Machine-learning estimates, not calculations

At the estimated r²SCAN+rVV10 level, a CuAu(101) coating on hafnium monosilicide (210) (FeB type) (remark: this method has passed no lab check, and failed one on pairs that react) shows an interface separation energy of 2.87 J/m^2.

According to estimated r²SCAN+rVV10, F-43m DyNiSb(110) on Immm Na2PtO2(001) has a work of separation per unit area of 1.24 J/m^2.

According to estimated r²SCAN+rVV10, Im-3m V(100) on R-3m KTbS2(10-14) (remark: this method failed a lab check: work of separation) has a work of separation per unit area of 1.93 J/m^2.

At the estimated r²SCAN+rVV10 level, a film of trimolybdenum silicide (100) [Pm3̄n] on Pm(0001) [P6₃/mmc] shows a work of separation per unit area of 3.13 J/m^2.

According to estimated r²SCAN+rVV10, a film of pentamolybdenum trisilicide (110) [I4/mcm] on copper(II) sulfide (0001) [P6₃/mmc] has a work of separation per unit area of 3.14 J/m^2.

According to estimated r²SCAN+rVV10, P6/mmm ZrB2(0001) on P4/nmm NdSF(001) (remark: this method failed a lab check: work of separation) has a work of separation per unit area of 2.48 J/m^2.

According to estimated r²SCAN+rVV10, a film of CaZn₂P₂(0001) [P3̄m1] on copper(I) bromide (111)A [F4̄3m] has a work of separation per unit area of 0.9 J/m^2.

At the estimated r²SCAN+rVV10 level, a film of Mo₅Ge₃(110) [I4/mcm] on Nb₃Al₂C(100) [P4₁32] shows a work of separation per unit area of 3.9 J/m^2.

At the estimated r²SCAN+rVV10 level, Fd-3m NdPt2(100) on Fm-3m Rh2P(100) shows a work of separation per unit area of 3.87 J/m^2.

At the estimated r²SCAN+rVV10 level, a cerium(111) coating on palladium monosilicide (111) (MnP type) (remark: this method has passed no lab check, and failed one on pairs that react) shows an interface separation energy of 2.95 J/m^2.

According to estimated r²SCAN+rVV10, a film of lithium bromide (100) [Fm3̄m] on platinum diarsenide (100) [Pa3̄] has a work of separation per unit area of 0.26 J/m^2.

At the estimated r²SCAN+rVV10 level, Pm-3m SrMg(100) on P63/mmc Sc2O2S(0001) (remark: this method failed a lab check: work of separation) shows a work of separation per unit area of 0.89 J/m^2.

According to estimated r²SCAN+rVV10, a film of NdPt₂(100) [Fd3̄m] on yttrium disilicide (103) [I4₁/amd] has a work of separation per unit area of 2.96 J/m^2.

At the estimated r²SCAN+rVV10 level, a film of titanium trialuminide (001) [I4/mmm] on ditungsten boride (101) [I4/mcm] shows a work of separation per unit area of 4.75 J/m^2.

At the estimated r²SCAN+rVV10 level, a film of Y₅Si₃(0001) [P6₃/mcm] on Sb₂TeSe₂(0001) [R3m] (remark: this method failed a lab check: work of separation) shows a work of separation per unit area of 2.29 J/m^2.

According to estimated r²SCAN+rVV10, a film of TmIn₃(111) [Pm3̄m] on barium sulfide (100) [Fm3̄m] (remark: this method failed a lab check: work of separation) has a work of separation per unit area of 0.64 J/m^2.

At the estimated r²SCAN+rVV10 level, a film of Sr₂Nb₅O₉(001) [P4/mmm] on ZrIr₃(111) [Pm3̄m] shows a work of separation per unit area of 2.18 J/m^2.

At the estimated r²SCAN+rVV10 level, a film of platinum silicide (100) [Pnma] on titanium aluminide (001) [P4/mmm] shows a work of separation per unit area of 4.39 J/m^2.

At the estimated r²SCAN+rVV10 level, Pnma Cr3C2(100) on I-42d ZnGeAs2(110) (remark: this method failed a lab check: work of separation) shows a work of separation per unit area of 2.56 J/m^2.

According to estimated r²SCAN+rVV10, a film of Ru₂Si(010) [Pnma] on silver(110) [Fm3̄m] has a work of separation per unit area of 2.49 J/m^2.

According to estimated r²SCAN+rVV10, a film of RbLuO₂(0001) [R3̄m] on cadmium selenide (101̄0) [P6₃mc] has a work of separation per unit area of 0.28 J/m^2.

According to estimated r²SCAN+rVV10, a film of MnIr(101) [P4/mmm] on CaMg₂Sb₂(0001) [P3̄m1] (remark: this method failed a lab check: work of separation) has a work of separation per unit area of 1.81 J/m^2.

According to estimated r²SCAN+rVV10, a film of Nb₃Te(111) [Pm3̄n] on antimony triiodide (0001) [R3̄] (remark: this method failed a lab check: work of separation) has a work of separation per unit area of 1.56 J/m^2.

According to estimated r²SCAN+rVV10, P63/mmc Hf3Al3C5(0001) on P21/c Bi2O3(010) (remark: this method failed a lab check: work of separation) has a work of separation per unit area of 1.42 J/m^2.

At the estimated r²SCAN+rVV10 level, a film of Cu₂CdSnTe₄(001) [I4̄2m] on AgLaOS(001) [P4/nmm] shows a work of separation per unit area of 0.91 J/m^2.

According to estimated r²SCAN+rVV10, a film of TmAu(111) [Pm3̄m] on aluminum carbide (0001) [R3̄m] (remark: this method failed a lab check: work of separation) has a work of separation per unit area of 1.63 J/m^2.

At the estimated r²SCAN+rVV10 level, a film of NbRu(101) [P4/mmm] on barium bismuthate (111) [C2/m] (remark: this method failed a lab check: work of separation) shows a work of separation per unit area of 3.73 J/m^2.

At the estimated r²SCAN+rVV10 level, a film of nickel(111) [Fm3̄m] on Bi₂Te₂Se(0001) [R3̄m] (remark: this method failed a lab check: work of separation) shows a work of separation per unit area of 1.46 J/m^2.

According to estimated r²SCAN+rVV10, a film of germanium(100) [Fd3̄m] on antimony selenide (101) [Pnma] has a work of separation per unit area of 1.03 J/m^2.

At the estimated r²SCAN+rVV10 level, Pm-3m Po(100) on Cmc21 MoP2(010) shows a work of separation per unit area of 0.85 J/m^2.

According to estimated r²SCAN+rVV10, a film of lanthanum antimonide (100) [Fm3̄m] on aluminum tantalate (010) [Pbcn] (remark: this method failed a lab check: work of separation) has a work of separation per unit area of 1.62 J/m^2.

At the estimated r²SCAN+rVV10 level, a film of lithium(110) [Im3̄m] on strontium stannate (001) [Pnma] (remark: this method failed a lab check: work of separation) shows a work of separation per unit area of 2.8 J/m^2.